orthorhombic CdGa$_2$I$_8$ (Iba2)
functional: ML-r²SCAN+rVV10
remark: without LO-TO splitting
ω$_{max}$(Γ): 238 cm-1

monoclinic Ta$_3$NbAs$_4$O$_{20}$ (C2/c)
functional: ML-r²SCAN+rVV10
remark: without LO-TO splitting
ω$_{max}$(Γ): 1054 cm-1